# Neural-network predictions for known or invented materials

Calculations on PbNpF₆ [Fm3̄m] with ML-r²SCAN and HSE06 yield a static relative permittivity of 8.6. With ML-r²SCAN, we obtain for a WO₃(101̄3) slab [P3̄] a surface energy of 0.51 J m⁻². Calculations on Ti₂Cr₂C₃ [Cmcm] with ML-r²SCAN yield a G of 139 GPa. Calculations on In0.25Al0.0625Ga0.6875As0.5P0.5/Hg0.375Zn0.4375Cd0.1875S on CdTe(001) with ML-HSE06 + SOC (remark: this method failed a lab check) yield a ΔEv (In₀.₂₅Al₀.₀₆₂₅Ga₀.₆₈₇₅As₀.₅P₀.₅ relative to Hg₀.₃₇₅Zn₀.₄₃₇₅Cd₀.₁₈₇₅S) of 0.67 eV. With ML-r²SCAN with HSE06 band edges, we obtain for a film of YGa on diamond (001) (remark: this method failed a lab check) a φBn of 4.24 eV. Calculations on an Y₂PtAg(100) slab [Pmc2₁] with ML-r²SCAN yield a surface energy of 1.16 J m⁻². Calculations on Na₂SrCd₂ [I4/mmm] with ML-r²SCAN yield a predicted energy band gap of 0.00 eV. Calculations on a W₂BN₃(110) slab [P4/mmm] with ML-r²SCAN yield an electron work function of 4.17 eV. With ML-r²SCAN, we obtain for SiO₂ with an AlPb metal gate (remark: a learned potential made the glass; this method failed a lab check) an EWF of 3.98 eV. Calculations on the (101) surface of Ba4FeTaSe8 [P21/c] with ML-r²SCAN yield a surface energy of 0.36 J m⁻². With ML-r²SCAN, we obtain for crystalline VWN2 on amorphous ZrO2 with 4.5 O/nm² between them (remark: a learned potential made the glass; this method failed a lab check) an EWF of 4.79 eV. Calculations on ThFe₄Co [P6̄m2] with ML-r²SCAN yield a plasma frequency of 3.40 eV.